# Predictions of a model fitted to DFT

compound	symmetry	functional	result
Na$_{4}$Gd$_{6}$Hf$_{3}$In$_{4}$S$_{21}$	Pnma	ML-r²SCAN and HSE06	high-frequency dielectric constant ε$_{∞}$ 6.69
Ba2Ca2Bi3	C2/m	ML-r2SCAN meta-GGA	electronic dielectric permittivity ε$_{el}$ (r2SCAN meta-GGA) 9.3
Gd$_{2}$Mo$_{3}$O$_{12}$	Pba2	ML-HSE06 hybrid DFT	high-frequency dielectric constant ε$_{∞}$ 3.11
AlZnGaSiP$_{4}$	Pnma	ML-r2SCAN meta-GGA	electronic dielectric permittivity ε$_{el}$ (r2SCAN meta-GGA) 9.0
Nb$_{2}$Fe$_{3}$As$_{2}$	R3m	ML-HSE06 hybrid DFT	high-frequency dielectric constant ε$_{∞}$ 22.0
Mg$_{4}$W$_{2}$O$_{9}$	C2/c	ML-HSE06 hybrid DFT	high-frequency dielectric constant ε$_{∞}$ 3.96
Li6BaS4	P63mc	ML-r2SCAN meta-GGA	high-frequency dielectric constant ε$_{∞}$ 3.93
Bi$_{2}$GeO$_{5}$	C2/m	ML-r2SCAN meta-GGA	electronic dielectric permittivity ε$_{el}$ (r2SCAN meta-GGA) 4.72
Tl2MnHf3O2F12	Imm2	ML-PBEsol+U	high-frequency dielectric constant ε$_{∞}$ 2.97
CaGa$_{2}$O$_{4}$	P-3m1	ML-r2SCAN meta-GGA	electronic dielectric permittivity ε$_{el}$ (r2SCAN meta-GGA) 3.38
Rb$_{2}$Hg$_{3}$Se$_{4}$	Ibam	ML-r2SCAN meta-GGA	electronic dielectric permittivity ε$_{el}$ (r2SCAN meta-GGA) 5.79
ordered Mg$_{0.5}$Hg$_{0.25}$Zn$_{0.25}$S	I-42m	ML-r2SCAN meta-GGA	electronic dielectric permittivity ε$_{el}$ (r2SCAN meta-GGA) 5.04